Machine-learning estimates, not calculations

Formula	Theory	Remark	Result
cubic tantalum nitride (100) covered by iridium oxide (101)	surrogate r²SCAN+rVV10	-	work of interfacial separation 4.26 J/m2
indium(001) covered by titanium monoxide (20-1)	surrogate r²SCAN+rVV10	-	work of interfacial separation 1.52 J/m2
Zn3Mo2O9(001) covered by niobium disilicide (10-11)	surrogate r²SCAN+rVV10	this method failed a lab check: work of separation	work of interfacial separation 1.09 J/m2
R-3 Pd20Te7(01-12) on Fm-3m LuS(100)	surrogate r²SCAN+rVV10	-	work of interfacial separation 2.33 J/m2
film of barium(110) on tungsten dioxide (111)	surrogate r²SCAN+rVV10	this method has passed no lab check, and failed one on pairs that react	work of separation (WoS) 1.6 J/m2
titanium disilicide (010) [Cmcm] covered by manganese aluminum (001)	surrogate r²SCAN+rVV10	-	work of interfacial separation 3.81 J/m2
film of tin(100) on cadmium fluoride (111)	surrogate r²SCAN+rVV10	this method failed a lab check: a work of adhesion's change between two substrates	work of separation (WoS) 0.52 J/m2
niobium pentoxide (100) covered by gold(III) oxide (010)	surrogate r²SCAN+rVV10	-	work of interfacial separation 1.48 J/m2
Pd2B(110) covered by PtCoO2(01-12)	surrogate r²SCAN+rVV10	-	work of interfacial separation 1.61 J/m2
film of zirconium(0001) on potassium chloride (001)	surrogate r²SCAN+rVV10	this method failed a lab check: a work of adhesion's change between two substrates	work of separation (WoS) 0.6 J/m2
Bi2Te2Se(0001) covered by VRh3(100)	surrogate r²SCAN+rVV10	this method failed a lab check: work of separation	work of interfacial separation 1.83 J/m2
magnesium orthosilicate (010) covered by MgPdF6(01-12)	surrogate r²SCAN+rVV10	-	work of interfacial separation 1.48 J/m2